bilayer InAgSe3 was studied in ML-r²SCAN+rVV10 (remark: this method failed a lab check), where its ideal work of separation equals 0.36 J/m2.
amorphous S93Y7 oxide was studied in ML-r2SCAN (remark: a learned potential made the glass), where its predicted band gap E_g including band-tail states equals 4.1 eV.
orthorhombic In2Ni2O7 (indium nickel oxide) (Cmmm, orthorhombic) was studied in ML-r²SCAN+U+rVV10, where its K_0 equals 215 GPa.
orthorhombic FeCoPN (Pmma, orthorhombic) was studied in ML-r2SCAN, where its heat of formation equals -0.2 eV per atom.
monoclinic intermetallic Ni6Ga5 (C2/m, monoclinic) was studied in ML-r2SCAN, where its plasma frequency ω_p equals 3.9 eV.
Within ML-r2SCAN, the (0001) facet of hexagonal CrTa3Se8 (chromium tantalum selenide) (P-6m2, hexagonal) is found to have a CO adsorption energy (r2SCAN) of -0.3 eV.
monoclinic LiInSn2Se6 (lithium indium tin selenide) (Cc, monoclinic) was studied in ML-HSEsol, where its electronic part of the relative permittivity (ε_el) equals 5.8.
Within ML-r2SCAN, trigonal intermetallic La8AlZnCo (P-3m1, trigonal) is found to have a heat of formation of -0.1 eV per atom.